According to ML-r²SCAN and PBEsol, orthorhombic KGd2SbS4 (space group Cmcm) has a max. polar LO freq. of 320 cm^-1.